Surrogate-model predictions

When the Li-Si pair (Li<sub>i</sub>–Si<sub>i</sub>) in diamond cubic Si is calculated with ML-predicted hybrid DFT (HSE06), the E<sub>b</sub> for (Li<sub>i</sub>-Si<sub>i</sub>)<sup>3+</sup> from Li<sub>i</sub><sup>+</sup> + Si<sub>i</sub><sup>2+</sup> (energy cost of separating the pair) is -0.4 eV.